# Estimates from a network trained on simulations for materials that may not exist (not simulated directly)

When mercury(II) fluoride (P6$_2$22) is calculated with ML-r2SCAN, the energy distance from the lowest conduction band to the next is 3.18 eV. When Co$_2$Y$_3$B$_2$P$_3$ (I4/mmm) is calculated with ML-r2SCAN, the Im ε$_{inter}$ at ħω = 3 eV is 10.9. When BaTiS$_3$O$_{12}$ (R3c) is calculated with ML-r2SCAN, the maximum longitudinal piezoelectric modulus e is 0.18 C/m2. When LaLi$_2$NO$_2$ (P2$_1$/c) is calculated with ML-r2SCAN, the electron effective mass m$_e$* along the c direction is 1.72 m_0. When Pt$_2$RuRh (C2/m) is calculated with ML-r2SCAN, the ratio of bulk modulus to shear modulus is 2.09. We ran ML-HSE06 on Li2GaB5Mo2S12 (C2/c) and found that its predicted E$_g$ (with SOC) is 2.44 eV. When K2ZnZr3S8 (P212121) is calculated with ML-r2SCAN + spin-orbit coupling, the E$_g$ (r2SCAN+SOC) is 1.63 eV. We ran ML-optB86b-vdW on CdBeSb$_8$Te$_7$S$_7$ (P3m1) and found that its crystallographic density D$_x$ is 5.56 g/cm^3. We ran ML-r2SCAN on AuIrLi$_6$KN$_{16}$ (C2/c) and found that its volume per atom is 12.8 Å^3/atom. When Fe$_{12}$Tl$_5$Rb$_{15}$O$_{24}$ (R$\bar{3}$c) is calculated with ML-r2SCAN+U, the vibrational free energy at 50 K is 41.8 meV/atom. We ran ML-r2SCAN on BaMgS$_2$O$_8$ (R$\bar{3}$) (at a temperature of 300 K) and found that its four-phonon scattering as a percentage of all scattering of heat-carrying phonons is 11.4. When NiRbAsO$_6$ (P312) is calculated with ML-r2SCAN, the vibrational free energy at 298 K is 53 meV/atom. When AuPt$_3$Sc$_2$MgLa$_2$ (R$\bar{3}$m) is calculated with ML-r2SCAN, the lowest bulk plasmon energy is 11.7 eV. We ran ML-r2SCAN shifted to the HSE06 gap on BaCaSe$_2$O$_8$ (C222) and found that its energy at which direct absorption first reaches 10 per micrometre is 6.93 eV. We ran ML-r2SCAN on Mg5FeIr4 (P4/mmm) and found that its DOS at the Fermi level is 0.417 per eV per atom. When Sr8MgZn2 (C2/m) is calculated with ML-r2SCAN, the elastic tensor component C$_{66}$ is 9.6 GPa.